According to ML-r2SCAN+U, Mo₅U₅Se₁₈S₁₂ in C2/m has a hole effective mass mp* of 5 mₑ.